Neural-network predictions for real and hypothetical materials (not simulated directly)

crystal; symmetry; method; remark; theoretical minimum κL [W/mK]
hexagonal Hf6WBi2; P-62m, No. 189; ML-r²SCAN; probably metallic, and in good metals electrons carry most of the heat; 0.520
triclinic Sr6Nb2O11; P1, No. 1; ML-r²SCAN; -; 1.09
tetragonal KLi8As2HO10; I-4m2, No. 119; ML-r²SCAN; -; 1.58
orthorhombic Ni2IrSn; Cmcm, No. 63; ML-r²SCAN; probably metallic, and in good metals electrons carry most of the heat; 0.93
monoclinic WMn2P12; C2/c, No. 15; ML-r²SCAN; probably metallic, and in good metals electrons carry most of the heat; 1.73
rhombohedral Ba2OS; R-3m, No. 166; ML-r²SCAN; -; 0.550
orthorhombic lithium orthoantimonate (Li3SbO4); Pmn21, No. 31; ML-r²SCAN+rVV10; -; 1.31
hexagonal PdSiAg; P-62m, No. 189; ML-r²SCAN; probably metallic, and in good metals electrons carry most of the heat; 0.783
orthorhombic Y3Fe2S; Immm, No. 71; ML-r²SCAN; probably metallic, and in good metals electrons carry most of the heat; 0.703
orthorhombic LiTi5V2Pt3; Pbam, No. 55; ML-r²SCAN; probably metallic, and in good metals electrons carry most of the heat; 1.00
orthorhombic La3Ca3Mg2; Immm, No. 71; ML-r²SCAN; probably metallic, and in good metals electrons carry most of the heat; 0.386
orthorhombic Sr3Si2Au; Cmmm, No. 65; ML-r²SCAN; probably metallic, and in good metals electrons carry most of the heat; 0.504